Estimates, from a fitted model

Table. ML-estimated linear thermal expansivity [10⁻⁶/K].
B36 C1 La2 Si9: 4.7
Mo0.5Zr0.5C0.94: 6.9
Cs5F9Mn2: 26.1
Li4SrZn3N4: 14.5
Co0.92Pt0.08: 11.8
H1 Na3 O4 Ru1: 20.8
Cd3 Ce1 Ir1: 13.5
LaMo0.92Mg0.08O3: 8.8
TiW5O17: 1.5
Fe2Sb0.96Bi0.04: 18.6
In5 O8 Tl1 [Pbca]: 10.2
Cs1 O8 Te2 Y1: 10.4
Al1 C1 N1 Zr3: 7.4
HfRh2Al: 9.8
In0.8Cd0.2: 29.7
Co1 Ge2 Zr6: 9.8